{"compound": "Pnnm PtGe2(010) on I41/a HfGeO4(103)", "method": "ML-r2SCAN+rVV10 with HSE06 band edges", "remark": "this method failed a lab check", "electron injection barrier [eV]": 2.67}
{"compound": "Na(110)/ThCu2P2(10-11)", "method": "ML-r2SCAN+rVV10 with HSE06 band edges", "remark": "this method failed a lab check", "electron injection barrier [eV]": -0.14}